All values below are estimates from a machine-learned model of what the named method would give, not calculations or measurements. Some random noise has been added.

Within the ML-estimated HSE06 hybrid DFT approximation, the Eb for neutral pair from neutral constituents (> 0 is attractive) for a Ni–Fe defect pair (Ni_La–Fe_i) in A-La2O3 takes the value 2.7 eV.
The ML-estimated HSE06 hybrid DFT sequential binding energy (energy with which the preformed neutral cluster holds one further neutral interstitial) for a vacancy decorated with four C on adjacent substitutional sites in diamond cubic silicon with interstitial Cr attached is about 1.7 eV.
Here the E_bind (positive = bound) for neutral pair from neutral constituents for a vacancy of Sn next to interstitial Cl in rutile SnO2 (P42/mnm) is given by ML-estimated HSE06 hybrid DFT as 6.19 eV.
For a system consisting of a vacancy of O next to Cd on Be's site in wurtzite BeO (P63mc), the ML-estimated HSE06 hybrid DFT binding energy (positive if they attract) (between neutral defects) is about 1.68 eV.
The ML-estimated r2SCAN meta-GGA functional places the segregation energy (minimum dopant energy over interface sites minus its energy within the semiconductor) for one Pt atom in an interstitial position sitting between the a-TiZrO₄ film and the Ge(100) surface (remark: an idealized interface; a learned potential made the glass) at -1.7 eV.
The ML-estimated HSE06 hybrid DFT E_b (neutral defects, energy cost of separating the pair) for the Li_Si–N_Si complex in zinc-blende SiGe (F-43m, long-range-ordered alloy) is 1.1 eV.
The ML-estimated HSE06 hybrid DFT prediction for the complex binding energy (neutral pair from neutral constituents, > 0 is attractive) of a fluorine–manganese defect pair (F_Te–Mn_i) in zinc-blende CdTe (F-43m) is 0.9 eV.
If ML-estimated HSE06 hybrid DFT is used for a vacancy of In next to Ba on In's site in zinc-blende InP (F-43m), the resulting E$_{bind}$ (neutral defects, isolated defects minus complex) is 1.3 eV.
In the case of one Zn atom in an interstitial position at the interface of Ge(111) with an overlayer of Zr₂Si (relaxed from COD 2310931) (remark: an idealized interface), the interfacial segregation energy (energy at the preferred interface site, taking the semiconductor interior as zero) from ML-estimated r2SCAN meta-GGA is -3.09 eV.
Method: ML-estimated r2SCAN+rVV10; property: impurity-modified work of separation; structure: the W(110)/Si-terminated 312 MAX-type Ti₃SiC₂(0001) interface with an amount of Cr equivalent to 0.83 ML (remark: this method has passed no lab check, and failed one on pairs that react); value: 4.99 J m-2.
In this work, the trap binding energy (last interstitial only, all species neutral, positive if trapped) for an extra Cu atom between lattice sites held at the dopant-decorated vacancy Ga2V in α-germanium at the ML-estimated HSE06 hybrid DFT level is about 3.08 eV.
According to ML-estimated HSE06 hybrid DFT, the E_bind (neutral defects, > 0 is attractive) for a P dopant on a Zr site neighboring a Li dopant on a Zr site in monoclinic zirconium oxide (P2_1/c) equals 5.5 eV.
The ML-estimated HSE06 hybrid DFT value of the binding energy E_b for neutral pair from neutral constituents (positive means attraction) for the complex formed by an aluminum interstitial and interstitial cobalt (Alᵢ–Coᵢ) in rhombohedral perovskite lanthanum aluminate is 0.7 eV.
